According to ML-r²SCAN, monoclinic ordered W0.25Mo0.75Re in Pm has a modulus of rigidity (G) of 136 GPa.
At the ML-r²SCAN level, Sr3P6RuPt2O24 in P-3m1 shows a high-frequency dielectric constant of 3.64.
According to ML-r2SCAN+U, monoclinic Gd2Te2O7 in C2/m has a hole effective mass mh* of 2.19 m_0.
According to ML-r2SCAN+rVV10 with HSE06 band edges, monolayer antimonene on Ta(100) (remark: this method failed a lab check) has an n-type barrier height of 1.18 eV.